Approximate values from a learned model for materials that may not exist.

ML-r2SCAN run on barium strontium palladium oxide (BaSr2PdO5) in P1, no. 1, at T = 300 K finished: isochoric heat capacity = 2.31 MJ/(m³ K)
ML-r2SCAN+U run on samarium scandium molybdenum oxide (Sm7ScMo6O30) in R-3, no. 148, at T = 300 K finished: isochoric heat capacity = 2.47 MJ/(m³ K)
ML-r2SCAN run on AgTiTeO6 in C2/c, at 300 K finished: isochoric heat capacity = 2.47 MJ/(m³ K)
ML-r2SCAN run on Sm2OSeF2 in P2, no. 3, at T = 300 K finished: isochoric heat capacity = 2.13 MJ/(m³ K)
ML-r2SCAN+rVV10 run on Sr3GeS in C2/m, at 300 K finished: isochoric heat capacity = 1.21 MJ/(m³ K)
ML-r2SCAN run on aluminum fluoride (AlF3) in I-4m2, no. 119, at T = 300 K finished: isochoric heat capacity = 2.65 MJ/(m³ K)
ML-r2SCAN+rVV10 run on Y9Sb3Te12Br4 in P-1, no. 2, at T = 300 K finished: isochoric heat capacity = 1.22 MJ/(m³ K)
ML-r2SCAN+rVV10 run on GeAsP in Pm, no. 6, at T = 300 K finished: isochoric heat capacity = 1.64 MJ/(m³ K)
ML-r2SCAN run on MgAlVS4 in Imm2, at 300 K finished: isochoric heat capacity = 1.89 MJ/(m³ K)
ML-r2SCAN+rVV10 run on ordered Sc0.2Ga0.8N in Cmc2_1, no. 36, at T = 300 K finished: isochoric heat capacity = 2.51 MJ/(m³ K)
ML-r2SCAN run on Fr2TcF6 in P-3m1, at 300 K finished: isochoric heat capacity = 1.87 MJ/(m³ K)
ML-r2SCAN run on Ni3B7O13H in R3c, no. 161, at T = 300 K finished: isochoric heat capacity = 2.59 MJ/(m³ K)
ML-r2SCAN+rVV10 run on HgBa2Te2S in Cmc2_1, no. 36, at T = 300 K finished: isochoric heat capacity = 1.14 MJ/(m³ K)
ML-r2SCAN+rVV10 run on ordered W0.25Mo0.75S2 in P-6m2, no. 187, at T = 300 K finished: isochoric heat capacity = 1.93 MJ/(m³ K)
ML-r2SCAN run on Ca6ZrVSnO12 in Cc, at 300 K finished: isochoric heat capacity = 2.51 MJ/(m³ K)
ML-r2SCAN+U run on nickel palladium oxide (NiPdO3) in R-3, no. 148, at T = 300 K finished: isochoric heat capacity = 3.01 MJ/(m³ K)
ML-r2SCAN+rVV10 run on sodium scandium selenide (NaScSe2) in R-3m, no. 166, at T = 300 K finished: isochoric heat capacity = 1.73 MJ/(m³ K)
ML-r2SCAN run on tin scandium oxide (SnSc2O4) in P4_2/mbc, no. 135, at T = 300 K finished: isochoric heat capacity = 2.30 MJ/(m³ K)
ML-r2SCAN run on copper iron potassium selenide (CuFe2KSe4) in I-42m, no. 121, at T = 300 K finished: isochoric heat capacity = 1.62 MJ/(m³ K)
ML-r2SCAN+rVV10 run on GaAlS3 in Cmc21, at 300 K finished: isochoric heat capacity = 1.83 MJ/(m³ K)
ML-r2SCAN run on barium hafnium beryllium oxide (Ba7HfBe2O11) in P4/mmm, no. 123, at T = 300 K finished: isochoric heat capacity = 2.06 MJ/(m³ K)
ML-r2SCAN+rVV10 run on hafnium palladium oxide (HfPdO6) in Pm, no. 6, at T = 300 K finished: isochoric heat capacity = 2.54 MJ/(m³ K)
ML-r2SCAN run on NdPoF in P4/nmm, no. 129, at T = 300 K finished: isochoric heat capacity = 1.64 MJ/(m³ K)
ML-r2SCAN run on lithium oxide (Li2O2) in P-62m, no. 189, at T = 300 K finished: isochoric heat capacity = 3.52 MJ/(m³ K)